Crystal  Symmetry  Case  Method  Remark  Result
C$_8$H$_{12}$F$_6$N$_4$O$_6$S$_2$Zn  P$\bar{1}$, No. 2  ($\bar{1}$ 1 1)-oriented surface  ML-r²SCAN+U+rVV10  -  ionization potential (IP) 6.82 eV
Zn$_3$Cu$_2$Nb  P4/mmm, No. 123  -  ML-DFT (r2SCAN)  -  plasma frequency ω$_p$ 5.94 eV
Zn$_{10}$Pd$_2$Mg  Fmmm, No. 69  -  ML-r²SCAN, quasi-harmonic to first order  -  r²SCAN orientation-averaged coefficient of linear thermal expansion at 300 K 18.9 ppm/°C
ZnCdPrKS$_4$  P2$_1$/m, No. 11  Zn vacancy (V$_{Zn}$)  ML-r²SCAN with HSE06 band edges  further charges may be stable; 4f levels left out  trap level E$_t$ − E$_v$ (−/0) 0.96 eV
Al$_{0.0625}$Ga$_{0.9375}$As$_{0.5625}$Sb$_{0.4375}$/InAsP (87.5% P) heterostructure on InP(110)  -  -  ML-HSE06+SOC  this method failed a lab check  CBO (InAs$_{0.125}$P$_{0.875}$ − Al$_{0.0625}$Ga$_{0.9375}$As$_{0.5625}$Sb$_{0.4375}$) -0.18 eV
monoclinic strontium metaniobate  -  interstitial H atom (H$_{i}$)  ML-hybrid DFT (HSE06)  further charges may be stable  trap level E$_t$ − E$_v$ (0/+) 4.17 eV
Mn2ZnP2  P3m1  Zn on P's site  ML-r²SCAN with HSE06 band edges  further charges may be stable  trap level E$_t$ − E$_v$ (0/+) 0.51 eV
Na$_3$KB$_4$Se$_8$  C2, No. 5  B/Na site exchange, charge: 0  ML-DFT (r2SCAN)  -  energy required to interchange two atoms on nearby lattice sites 2.52 eV
a-Si-K-Ge-O (cation ratio Si:K:Ge = 75:18:7)  -  -  ML-r²SCAN+rVV10  a learned potential made the glass  modulus of elasticity 49.0 GPa
Mg14RhAl  Amm2  -  ML-DFT (r2SCAN)  -  plasma frequency ω$_p$ 5.00 eV
Ti8RhPd3  P4/mmm  -  ML-DFT (r2SCAN)  -  plasma frequency ω$_p$ 3.78 eV
a-Al-Bi-Hf-O (cation ratio Al:Bi:Hf = 37:35:28)  -  -  ML-r²SCAN+rVV10  a learned potential made the glass  modulus of elasticity 93 GPa
Cu4Te7W2Se  P1  -  ML-DFT (r2SCAN)  -  predicted band-gap energy 0.60 eV
GeBi4Te3Au3SeO4  P-1  -  ML-hybrid DFT (HSE06)  -  predicted band-gap energy 0.16 eV
Ca5Si3 on diamond(110)  -  -  ML-r²SCAN with HSE06 band edges  this method failed a lab check  n-type barrier height 4.03 eV
CdSe  P63mc  interstitial H  an ML model of the study of a defect (r²SCAN, against HSE06's band edges)  further charges may be stable  defect formation energy at mid-gap under the most favorable growth conditions 1.42 eV